* AlGeZr4 (P21/m): ML-r²SCAN plasma energy 2.64 eV
* single-layer WSe2 supported on Ru(0001): ML-r²SCAN+rVV10 energy per unit area to separate the interface into unrelaxed slabs 1.30 J/m^2
* AgAl2Ca4Sb3Se5 (R3): ML-HSE06+D3 estimated E_gap 1.16 eV
* Se51S32As17 glass: ML-r²SCAN with HSE06's shift (remark: a learned potential made the glass; this method failed a lab check) estimated E_Tauc 1.70 eV
* PtSbSc (F-43m), W(Sb): ML-DD-RSH-CAM (remark: further charges may be stable) trap level Et − Ev (+1/0) 0.08 eV
* film of Tl on β-Ga2O3(010): ML-r²SCAN with HSE06 band edges (remark: this method failed a lab check) n-type barrier height 0.87 eV
* AgBr6H8N2Pd (P-4m2): ML-r²SCAN intrinsic resistivity at 300 K 50 μΩ-cm
* Ge4Mn9O16Ti3 (C2/c): ML-GW (G₀W₀@r²SCAN) estimated E_gap 1.06 eV
* TmHf9N9 (P-1), (01-1) surface: ML-RPBE RPBE-calculated adsorption energy E_ads for CO -1.98 eV
* H6MnNaSr (F-43m): ML-r²SCAN average electron effective mass 3.9 mₑ
* Sc4Co3Se (P4/mmm): ML-r²SCAN plasma energy 2.99 eV
* O4SnZr (Cmmm), Al(Zr): an ML model of the study of a defect (r²SCAN, against HSE06's band edges, with one trapped carrier's self-interaction removed) (remark: further charges may be stable) defect formation energy at mid-gap under the most favorable growth conditions 1.25 eV
* Se60Sb19Ge15Te6 glass: ML-r²SCAN+rVV10 (remark: a learned potential made the glass) material density 4.75 g/cc
* IrPd on amorphous HfSiO4: ML-r²SCAN (remark: a learned potential made the glass; this method failed a lab check) Φm,eff 4.99 eV
* LiCo2VO6 (Cmc21): ML-HSE06 estimated E_gap 3.46 eV
* Ir4Mg4Pt3TaTe8 (P3m1), (01-13) face: ML-RPBE RPBE-calculated adsorption energy E_ads for CO -1.68 eV
* Hf2O12PoSn2Th (Pna21): ML-HSE06 estimated E_gap 4.34 eV
* LiDy2Rh (Fm-3m): ML-r²SCAN incompressibility 70 GPa
* K3CsCr2O8 (P-3m1): ML-r²SCAN (remark: without LO-TO splitting) top zone-centre optical mode 980 cm⁻¹
* monolayer MoSSe (S side down) on As(0001): ML-r²SCAN+rVV10 with HSE06 band edges (remark: this method failed a lab check) n-type barrier height 0.17 eV
* HgO3Zn2 (R-3m): ML-r²SCANh estimated E_gap 1.68 eV
* KCu4S4 (P-3m1), (11-20) surface: ML-r²SCAN WF 4.64 eV
* C2GdLiO6 (C2/c), (301) face: ML-r²SCAN E_surf 0.54 J/m^2
* single-layer GeS supported on graphite: ML-r²SCAN+rVV10 with HSE06 band edges (remark: this method failed a lab check) n-type barrier height 1.55 eV